| formula | symmetry | functional | remark | result |
|---|---|---|---|---|
| AgSc5S8 (silver scandium sulfide) | F-43m | ML-r²SCAN | - | energy of formation -1.95 eV per atom |
| amorphous Ge16As9Te8S67 | - | ML-r2SCAN+D3 | a learned potential made the glass | formation energy -0.11 eV/atom |